Estimates for ideal, clean interfaces

Au(001)/scheelite-structured PbWO4(001) stack | ML-r2SCAN+rVV10 (remark: this method failed a lab check: a work of adhesion's change between two substrates) | work of separation: 0.59 J/m²
Ibam Ti6Ge5(011) on I4/mmm Gd2BiO2(103) | ML-r2SCAN+rVV10 | work of separation: 2.2 J/m²
GeTe(11-20) [R3m] covered by YGa2(11-20) [P6/mmm] | ML-r2SCAN+rVV10 (remark: this method failed a lab check: work of separation) | work of separation: 1.25 J/m²
P4mm PbTiO3(100) on Pnma CuSbS2(001) | ML-r2SCAN+rVV10 | work of separation: 0.56 J/m²
AlAs(100) [F-43m] covered by AgLaOS(102) [P4/nmm] | ML-r2SCAN+rVV10 | work of separation: 1.65 J/m²
I4/mmm Pt2Si(101) on P-6m2 MoC(10-11) | ML-r2SCAN+rVV10 | work of separation: 3.08 J/m²
CdTe(110) [F-43m] covered by TlInS2(0001) [P6_3/mmc] | ML-r2SCAN+rVV10 | work of separation: 0.34 J/m²
Sc(0001)/delafossite-structured PtCoO2(11−20) stack | ML-r2SCAN+rVV10 (remark: this method has passed no lab check, and failed one on pairs that react) | work of separation: 5.06 J/m²
ZnAl2Se4(001) [I-4] covered by W2B(001) [I4/mcm] | ML-r2SCAN+rVV10 (remark: this method failed a lab check: work of separation) | work of separation: 2.33 J/m²
Ta2C(01-11) [P-3m1] covered by Pt(100) [Fm-3m] | ML-r2SCAN+rVV10 | work of separation: 5.18 J/m²
AlB2(0001) [P6/mmm] covered by Zr2InN(0001) [P6_3/mmc] | ML-r2SCAN+rVV10 | work of separation: 4.97 J/m²
Ag2BaS2(0001) [P-3m1] covered by MgPd(110) [Pm-3m] | ML-r2SCAN+rVV10 (remark: this method failed a lab check: work of separation) | work of separation: 1.25 J/m²
BaHCl(001) [P4/nmm] covered by ZnTe(100) [F-43m] | ML-r2SCAN+rVV10 | work of separation: 0.45 J/m²
Fm-3m SnTe(100) on P213 RuSi(100) | ML-r2SCAN+rVV10 | work of separation: 1.79 J/m²
As2Te3(001) [C2/m] covered by MnPt(110) [P4/mmm] | ML-r2SCAN+rVV10 (remark: this method failed a lab check: work of separation) | work of separation: 1.95 J/m²
Fm-3m HfC(100) on P4/mmm CoPt(001) | ML-r2SCAN+rVV10 | work of separation: 3.24 J/m²
Mo5Si3(110) [I4/mcm] covered by HfIr3(111) [Pm-3m] | ML-r2SCAN+rVV10 | work of separation: 5.09 J/m²
P4/nmm LaSF(101) on P4/nmm BaZrN2(001) | ML-r2SCAN+rVV10 | work of separation: 0.75 J/m²
Pd3Te2(010) [Cmcm] covered by NbAu2(10-11) [P6/mmm] | ML-r2SCAN+rVV10 | work of separation: 2.49 J/m²
MoSe2(0001) [P6_3/mmc] covered by TaRu(110) [P4/mmm] | ML-r2SCAN+rVV10 (remark: this method failed a lab check: work of separation) | work of separation: 1.28 J/m²
Ca2ZnN2(110) [I4/mmm] covered by Tm2O2S(0001) [P-3m1] | ML-r2SCAN+rVV10 | work of separation: 0.86 J/m²
CoPt(100) [P4/mmm] covered by ZrNi3(10-10) [P6_3/mmc] | ML-r2SCAN+rVV10 | work of separation: 4.26 J/m²
Si3Ge(110) [P-4m2] [diamond structure (100)] covered by Cu2ZnSnS4(001) [I-4] | ML-r2SCAN+rVV10 | work of separation: 1.46 J/m²
GeO2(100) [P4_2/mnm] covered by SrO(100) [Fm-3m] | ML-r2SCAN+rVV10 | work of separation: 0.61 J/m²
CdSnP2(100) [I-42d] covered by Fe(110) [Im-3m] | ML-r2SCAN+rVV10 (remark: this method failed a lab check: work of separation) | work of separation: 2.45 J/m²
Ce(111)/ζ-Fe2N-structured V2C(111) stack | ML-r2SCAN+rVV10 (remark: this method has passed no lab check, and failed one on pairs that react) | work of separation: 3.27 J/m²
PbTiO3(100) [Pm-3m] covered by CuAlO2(01-12) [R-3m] | ML-r2SCAN+rVV10 | work of separation: 1.05 J/m²
NaInS2(10-14) [R-3m] covered by Pd3S(001) [Cmcm] | ML-r2SCAN+rVV10 (remark: this method failed a lab check: work of separation) | work of separation: 1.28 J/m²
Be(0001) [P6_3/mmc] covered by Ta2Se3(10-1) [P2_1/m] | ML-r2SCAN+rVV10 | work of separation: 0.41 J/m²
BaTe2(112) [I4/mcm] covered by C(100) [Fd-3m] | ML-r2SCAN+rVV10 | work of separation: 1.89 J/m²
Gd3NbO7(100) [Cmcm] covered by BeSe(110) [F-43m] | ML-r2SCAN+rVV10 | work of separation: 1.59 J/m²
Pbam Ru5Si3(110) on Pm-3m AuZn(111) | ML-r2SCAN+rVV10 | work of separation: 3.07 J/m²